Surrogate-model predictions

| compound | method | remark | W$_{sep}$ [J m-2] |
|---|---|---|---|
| Mg(0001) in contact with W$_{2}$C(101) | ML-r2SCAN+rVV10 | this method has passed no lab check, and failed one on pairs that react | 2.66 |
| hexagonal Mn$_{5}$Ge$_{3}$(10$\bar{1}$0)/hexagonal CdS(11$\bar{2}$0) | ML-r2SCAN+rVV10 | this method failed a lab check: work of separation | 1.01 |
| tetragonal TiAl(101)/γ-Mg$_{2}$GeO$_{4}$(111) | ML-r2SCAN+rVV10 | this method failed a lab check: work of separation | 3.2 |
| rhombohedral CaCO$_{3}$(10$\bar{1}$1)/monoclinic MnPS$_{3}$(001) | ML-r2SCAN+rVV10 | - | 0.24 |
| Fd-3m Ge(110) on Pnnm InS(010) | ML-r2SCAN+rVV10 | - | 1.36 |
| hexagonal Cr$_{2}$AlC(10$\bar{1}$0)/cubic Li$_{2}$S(110) | ML-r2SCAN+rVV10 | this method failed a lab check: work of separation | 0.53 |
| B2 HoHg(100)/orthorhombic TiSi(001) | ML-r2SCAN+rVV10 | - | 2.73 |
| cubic TiIr$_{3}$(100)/hexagonal Nb$_{3}$Te$_{4}$(10$\bar{1}$0) | ML-r2SCAN+rVV10 | - | 2.55 |